Compound & Method & Remark & Electron tunneling barrier [eV] \\
\hline
amorphous Ti$_{0.9}$Y$_{0.1}$O$_{1.95}$/Ga$_{2}$AsP interface & ML-r2SCAN with hybrid band edges & a learned potential made the glass; this method failed a lab check & 0.2 \\
amorphous Sc0.7Zr0.3O1.65 on 3C-SiC & ML-r2SCAN with hybrid band edges & a learned potential made the glass; this method failed a lab check & 2.4 \\
amorphous Ta$_{0.9}$B$_{0.1}$O$_{2.4}$/InP interface & ML-r2SCAN with hybrid band edges & a learned potential made the glass; this method failed a lab check & 1.8 \\
amorphous Zr$_{0.6}$Al$_{0.4}$S$_{1.8}$/GaN interface & ML-r2SCAN with hybrid band edges & a learned potential made the glass; this method failed a lab check & 1.0 \\
amorphous BS$_{0.33}$N$_{0.78}$/1L-MoS$_{2}$ interface & ML-r2SCAN with hybrid band edges & a learned potential made the glass; this method failed a lab check & 2.3 \\
amorphous Si0.9Hf0.1O2 on monolayer WS2 & ML-r2SCAN with hybrid band edges & a learned potential made the glass; this method failed a lab check & 2.8 \\
amorphous Ti0.9La0.1O1.95 on 4H-SiC & ML-r2SCAN with hybrid band edges & a learned potential made the glass; this method failed a lab check & -0.4 \\
amorphous Zn$_{0.6}$Pr$_{0.4}$O$_{1.2}$/SiGe$_{3}$ interface & ML-r2SCAN with hybrid band edges & a learned potential made the glass; this method failed a lab check; 4f levels left out & 1.1 \\
amorphous Ge$_{0.6}$Zr$_{0.4}$O$_{2}$/4H-SiC interface & ML-r2SCAN with hybrid band edges & a learned potential made the glass; this method failed a lab check & 0.5 \\
amorphous Al$_{0.9}$Ga$_{0.1}$O$_{1.5}$/Si interface & ML-r2SCAN with hybrid band edges & a learned potential made the glass; this method failed a lab check & 1.2 \\
amorphous Hf$_{0.7}$B$_{0.3}$O$_{1.85}$/4H-SiC interface & ML-r2SCAN with hybrid band edges & a learned potential made the glass; this method failed a lab check & 1.3 \\
amorphous Sm0.7Sn0.3O1.65 on 4H-SiC & ML-r2SCAN with hybrid band edges & a learned potential made the glass; this method failed a lab check; 4f levels left out & -0.7 \\
amorphous Si$_{0.8}$Al$_{0.2}$O$_{0.76}$N$_{0.76}$/Ge interface & ML-r2SCAN with hybrid band edges & a learned potential made the glass; this method failed a lab check & 3.3 \\
amorphous Hf$_{0.8}$Mg$_{0.2}$O$_{1.8}$/InGaAs$_{2}$ interface & ML-r2SCAN with hybrid band edges & a learned potential made the glass; this method failed a lab check & 2.9 \\
amorphous Al$_{0.7}$Ga$_{0.3}$O$_{1.5}$/1L-WS$_{2}$ interface & ML-r2SCAN with hybrid band edges & a learned potential made the glass; this method failed a lab check & 1.0 \\
amorphous BaTiO$_{3}$/SiGe$_{3}$ interface & ML-r2SCAN with hybrid band edges & a learned potential made the glass; this method failed a lab check & 2.2 \\
amorphous Ta0.7Er0.3O2.2 on 4H-SiC & ML-r2SCAN with hybrid band edges & a learned potential made the glass; this method failed a lab check; 4f levels left out & 0.3 \\
amorphous Nb$_{0.7}$Ti$_{0.3}$O$_{1.71}$P$_{0.43}$/GaN interface & ML-r2SCAN with hybrid band edges & a learned potential made the glass; this method failed a lab check & 0.8 \\
amorphous Ge0.9Hf0.1O1.1 on monolayer WS2 & ML-r2SCAN with hybrid band edges & a learned potential made the glass; this method failed a lab check & 1.0 \\
amorphous Si$_{0.5}$P$_{0.5}$O$_{1.93}$N$_{0.21}$/GaN interface & ML-r2SCAN with hybrid band edges & a learned potential made the glass; this method failed a lab check & 4.3 \\
amorphous Lu0.6La0.4O1.5 on GaN & ML-r2SCAN with hybrid band edges & a learned potential made the glass; this method failed a lab check & 1.6 \\
amorphous La0.7Hf0.3O1.65 on Ga2AsSb & ML-r2SCAN with hybrid band edges & a learned potential made the glass; this method failed a lab check & 2.6 \\
amorphous Ta2Zr2O9 on GaN & ML-r2SCAN with hybrid band edges & a learned potential made the glass; this method failed a lab check & 1.3 \\
amorphous Hf$_{0.8}$Zn$_{0.2}$O$_{1.8}$/GaN interface & ML-r2SCAN with hybrid band edges & a learned potential made the glass; this method failed a lab check & 1.7 \\
amorphous Tm$_{2}$O$_{3}$/4H-SiC interface & ML-r2SCAN with hybrid band edges & a learned potential made the glass; this method failed a lab check; 4f levels left out & -0.1 \\
amorphous Ba0.7Zr0.3O1.3 on Ga2AsP & ML-r2SCAN with hybrid band edges & a learned potential made the glass; this method failed a lab check & 1.1 \\
amorphous Al$_{0.6}$Lu$_{0.4}$O$_{1.5}$/4H-SiC interface & ML-r2SCAN with hybrid band edges & a learned potential made the glass; this method failed a lab check & 0.7 \\
amorphous B$_{0.9}$Al$_{0.1}$O$_{1.5}$/AlGaAs$_{2}$ interface & ML-r2SCAN with hybrid band edges & a learned potential made the glass; this method failed a lab check & 3.3 \\
amorphous Al$_{0.9}$Si$_{0.1}$O$_{1.55}$/Si interface & ML-r2SCAN with hybrid band edges & a learned potential made the glass; this method failed a lab check & 1.6 \\
amorphous Si$_{0.9}$Zn$_{0.1}$O$_{1.9}$/4H-SiC interface & ML-r2SCAN with hybrid band edges & a learned potential made the glass; this method failed a lab check & 2.4 \\
amorphous Lu$_{2}$O$_{3}$/InSb interface & ML-r2SCAN with hybrid band edges & a learned potential made the glass; this method failed a lab check & 3.0 \\
amorphous Ti$_{0.6}$Zn$_{0.4}$O$_{1.6}$/4H-SiC interface & ML-r2SCAN with hybrid band edges & a learned potential made the glass; this method failed a lab check & -0.2 \\